Machine-learning estimates, not calculations

According to estimated r2SCAN, the P interstitial carrying total charge +1 in SiC (4H) has a rate-limiting migration barrier of 1.54 eV.